Estimated by a model fitted to DFT

{"compound": "Pm-3m CoAl(110) on Fm-3m LiCl(100)", "method": "surrogate r2SCAN+rVV10", "remark": "this method failed a lab check: work of separation", "work of separation [J/m²]": 0.3}
{"compound": "AuZn (110)/LaPt₂ (110)", "method": "surrogate r2SCAN+rVV10", "work of separation [J/m²]": 2.8}
{"compound": "Co₂MnGe (110)/IrF₃ (101̄4)", "method": "surrogate r2SCAN+rVV10", "remark": "this method failed a lab check: work of separation", "work of separation [J/m²]": 2.9}
{"compound": "HoTe (100)/LuVO₄ (110)", "method": "surrogate r2SCAN+rVV10", "remark": "this method failed a lab check: work of separation", "work of separation [J/m²]": 0.9}
{"compound": "BaAl₂O₄ (0001)/rhombohedral Ga₂O₃ (101̄1)", "method": "surrogate r2SCAN+rVV10", "work of separation [J/m²]": 2.4}
{"compound": "TiRu (100)/ZrMo₂ (110)", "method": "surrogate r2SCAN+rVV10", "work of separation [J/m²]": 5.2}
{"compound": "PdCu₃ (110)/tetragonal BaTiO₃ (100)", "method": "surrogate r2SCAN+rVV10", "remark": "this method failed a lab check: work of separation", "work of separation [J/m²]": 1.6}
{"compound": "P6/mmm YGa2(0001) on P21/m V2O5(001)", "method": "surrogate r2SCAN+rVV10", "remark": "this method failed a lab check: work of separation", "work of separation [J/m²]": 4.7}
{"compound": "R-3m NaInS2(10-14) on Pnma BeAl2O4(100)", "method": "surrogate r2SCAN+rVV10", "work of separation [J/m²]": 0.9}
{"compound": "film of Al (111) on B-terminated CuAl2-structured W₂B (001)", "method": "surrogate r2SCAN+rVV10", "remark": "this method has passed no lab check, and failed one on pairs that react", "work of separation [J/m²]": 3}
{"compound": "I-42m Zr3GeO8(001) on R-3m BaGeF6(10-10)", "method": "surrogate r2SCAN+rVV10", "work of separation [J/m²]": 0.6}
{"compound": "Fd-3m HfMo2(100) on Fm-3m BaO(100)", "method": "surrogate r2SCAN+rVV10", "remark": "this method failed a lab check: work of separation", "work of separation [J/m²]": 2.3}
{"compound": "Pm-3m BaNbO3(110) on R-3m MoB2(10-14)", "method": "surrogate r2SCAN+rVV10", "work of separation [J/m²]": 1.5}
{"compound": "NdTe (100)/Gd₂BiO₂ (001)", "method": "surrogate r2SCAN+rVV10", "work of separation [J/m²]": 1.7}
{"compound": "Pnma SrNbO3(100) on R-3m Cs2O(10-14)", "method": "surrogate r2SCAN+rVV10", "remark": "this method failed a lab check: work of separation", "work of separation [J/m²]": 0.9}
{"compound": "TaAs (101)/Mo₂C (101)", "method": "surrogate r2SCAN+rVV10", "work of separation [J/m²]": 4}
{"compound": "P63/mmc Cd(0001) on R-3 Pd20Te7(11-20)", "method": "surrogate r2SCAN+rVV10", "work of separation [J/m²]": 1.8}
{"compound": "Pd₇Se₂ (001)/cubic ZnS (110)", "method": "surrogate r2SCAN+rVV10", "remark": "this method failed a lab check: work of separation", "work of separation [J/m²]": 1.2}
{"compound": "R32 Ni3Se2(10-11) on Im-3 IrP3(100)", "method": "surrogate r2SCAN+rVV10", "remark": "this method failed a lab check: work of separation", "work of separation [J/m²]": 1.5}
{"compound": "I41md NbP(001) on Pm-3m Sr3BiN(100)", "method": "surrogate r2SCAN+rVV10", "remark": "this method failed a lab check: work of separation", "work of separation [J/m²]": 1.7}
{"compound": "Nb (100)/ZrSi₂ (021)", "method": "surrogate r2SCAN+rVV10", "work of separation [J/m²]": 4}
{"compound": "Pnma NiGe(101) on P63/mmc Sm(0001)", "method": "surrogate r2SCAN+rVV10", "work of separation [J/m²]": 3.1}
{"compound": "BaSrTi₂O₆ (110) [perovskite (100)]/cubic ZnS (110)", "method": "surrogate r2SCAN+rVV10", "work of separation [J/m²]": 0.6}
{"compound": "W₂B (101)/LaS (100)", "method": "surrogate r2SCAN+rVV10", "work of separation [J/m²]": 2}
{"compound": "TbHg (111)/MgAl₂Se₄ (0001)", "method": "surrogate r2SCAN+rVV10", "remark": "this method failed a lab check: work of separation", "work of separation [J/m²]": 0.9}
{"compound": "film of Ag (111) on molybdenum disilicide-structured WSi₂ (110)", "method": "surrogate r2SCAN+rVV10", "remark": "this method has passed no lab check, and failed one on pairs that react", "work of separation [J/m²]": 2.3}
{"compound": "P21/c MoO2(100) on P42/mnm MgF2(110)", "method": "surrogate r2SCAN+rVV10", "remark": "this method failed a lab check: work of separation", "work of separation [J/m²]": 1.4}
{"compound": "Al (111)/Fe (110)", "method": "surrogate r2SCAN+rVV10", "work of separation [J/m²]": 3.8}
{"compound": "LiBr (100)/hexagonal GaN (112̄0)", "method": "surrogate r2SCAN+rVV10", "work of separation [J/m²]": 1.3}
{"compound": "Fm-3m ThN(111) on R-3m AgInO2(01-12)", "method": "surrogate r2SCAN+rVV10", "remark": "this method failed a lab check: work of separation", "work of separation [J/m²]": 4.5}
{"compound": "YIr₂ (100)/YP (100)", "method": "surrogate r2SCAN+rVV10", "work of separation [J/m²]": 2.2}
{"compound": "OsAl₂ (101)/Ag₄SiO₄ (111)", "method": "surrogate r2SCAN+rVV10", "work of separation [J/m²]": 3.1}